Estimates, from a fitted model

# ML-estimated dielectric constant; ML-estimated hardness [gigapascals]; ML-estimated formation energy [eV per atom]; ML-estimated melting temperature T_m [kelvin]
Ba$_{0.3}$Sr$_{0.7}$TiO$_{3}$ | 589, 7.8, -3.46, 2043
MnSmCsF$_{6}$ | 8.1, 2.09, -3.57, 1139
CaGe$_{2}$B$_{2}$O$_{8}$ | 8.0, 8.2, -2.53, 1479
SnMgY$_{2}$S$_{6}$ | 15.4, 3.59, -1.68, 1451
Cd$_{2}$SeO$_{6}$H$_{2}$ | 8.5, 2.59, -1.16, 921
Pr$_{2}$Na$_{3}$Br$_{9}$ | 8.3, 0.59, -2.07, 779
NiH$_{4}$MoO$_{5}$ | 7.3, 3.78, -1.33, 900
ErLa$_{2}$BrO$_{4}$ | 16.4, 3.82, -3.65, 2150
GaAs$_{0.08}$P$_{0.92}$ | 11.3, 8.7, -0.51, 1594
HgS$_{2}$ | 21.7, 1.50, -0.17, 818
SnZr$_{3}$O$_{8}$ | 22.2, 10.0, -3.34, 2316
BiAsTeS$_{2}$ | 91, 0.95, -0.22, 818
Eu5Ge2N6 | 17.3, 7.6, -1.05, 1683
NI | 6.3, 0.82, 0.57, 346
Ta$_{2}$HfBaO$_{8}$ | 62, 7.2, -3.36, 2166
CoWIrO6 | 15.9, 10.7, -1.54, 1588